Surrogate-model predictions for materials that may not exist:

1. Pd3Te2(110) on a BeTe(110) substrate: ML-r2SCAN+rVV10 with HSE06 band edges (remark: this method failed a lab check) n-type Schottky barrier height 1.66 eV
2. Tm(0001) on a ScPtSb(100) substrate: ML-r2SCAN+rVV10 with HSE06 band edges (remark: this method failed a lab check; 4f levels left out) n-type Schottky barrier height 0.79 eV
3. Cu2GeTe3(010) on a SrIn2P2(0001) substrate: ML-r2SCAN+rVV10 with HSE06 band edges (remark: this method failed a lab check) n-type Schottky barrier height 0.93 eV
4. MoP(0001) on an In2O3(100) substrate: ML-r2SCAN+rVV10 with HSE06 band edges (remark: this method failed a lab check) n-type Schottky barrier height -0.33 eV
5. Pd3Sn(110) on an YF3(010) substrate: ML-r2SCAN+rVV10 with HSE06 band edges (remark: this method failed a lab check) n-type Schottky barrier height 3.75 eV
6. Fm-3m Co2MnSn(100) on P42/nmc Zn3P2(001): ML-r2SCAN+rVV10 with HSE06 band edges (remark: this method failed a lab check) n-type Schottky barrier height 0.79 eV
7. P63/mmc Be(0001) on Fm-3m CaO(100): ML-r2SCAN+rVV10 with HSE06 band edges (remark: this method failed a lab check) n-type Schottky barrier height 3.19 eV
8. TiTc(100) on a NaTmS2(10-14) substrate: ML-r2SCAN+rVV10 with HSE06 band edges (remark: this method failed a lab check; 4f levels left out) n-type Schottky barrier height 0.61 eV
9. P63/mmc Ta2AlC(0001) on Pmc21 InAlN2(100) [wurtzite (11-20)]: ML-r2SCAN+rVV10 with HSE06 band edges (remark: this method failed a lab check) n-type Schottky barrier height 0.19 eV
10. MoSi2(110) on a CaO(100) substrate, fit 2: ML-r2SCAN+rVV10 with HSE06 band edges (remark: this method failed a lab check) n-type Schottky barrier height 2.30 eV
11. P6222 NbGe2(10-10) on F-43m BeSe(100): ML-r2SCAN+rVV10 with HSE06 band edges (remark: this method failed a lab check) n-type Schottky barrier height 1.76 eV
12. TaSb2(001) on a RbTbSe2(10-14) substrate, fit 2: ML-r2SCAN+rVV10 with HSE06 band edges (remark: this method failed a lab check; 4f levels left out) n-type Schottky barrier height 0.66 eV
13. ZrMo2(110) on a Sc4C3(110) substrate: ML-r2SCAN+rVV10 with HSE06 band edges (remark: this method failed a lab check) n-type Schottky barrier height 0.61 eV
14. Pm-3n Nb3Sn(110) on R-3c In5Cl9(01-12): ML-r2SCAN+rVV10 with HSE06 band edges (remark: this method failed a lab check) n-type Schottky barrier height 1.04 eV
15. Ir3Si(101) on an InSe(0001) [P63/mmc] substrate: ML-r2SCAN+rVV10 with HSE06 band edges (remark: this method failed a lab check) n-type Schottky barrier height 0.08 eV
16. Sb2Te(0001) on a MgO(100) substrate, fit 2: ML-r2SCAN+rVV10 with HSE06 band edges (remark: this method failed a lab check) n-type Schottky barrier height 4.65 eV
17. V3Sb(111) on a NaCl(100) substrate: ML-r2SCAN+rVV10 with HSE06 band edges (remark: this method failed a lab check) n-type Schottky barrier height 1.34 eV
18. Immm V3B4(112) on Fd-3m C(111), fit 3: ML-r2SCAN+rVV10 with HSE06 band edges (remark: this method failed a lab check) n-type Schottky barrier height 4.28 eV
19. Ni3P(110) on a Bi2OS2(001) substrate: ML-r2SCAN+rVV10 with HSE06 band edges (remark: this method failed a lab check) n-type Schottky barrier height -0.30 eV
20. Fe2B(101) on a LuNbO4(22-1) substrate, fit 3: ML-r2SCAN+rVV10 with HSE06 band edges (remark: this method failed a lab check) n-type Schottky barrier height 1.29 eV
21. CuAl2(101) on a ScPtSb(110) substrate: ML-r2SCAN+rVV10 with HSE06 band edges (remark: this method failed a lab check) n-type Schottky barrier height 0.74 eV
22. Im-3m Li(100) on C2/m MgV2O6(10-1): ML-r2SCAN+rVV10 with HSE06 band edges (remark: this method failed a lab check) n-type Schottky barrier height 0.47 eV
23. LaRu2(110) on a cubic BN(110) substrate: ML-r2SCAN+rVV10 with HSE06 band edges (remark: this method failed a lab check) n-type Schottky barrier height 2.96 eV
24. ThNi2(0001) on a CeO2(110) substrate: ML-r2SCAN+rVV10 with HSE06 band edges (remark: this method failed a lab check) n-type Schottky barrier height 0.70 eV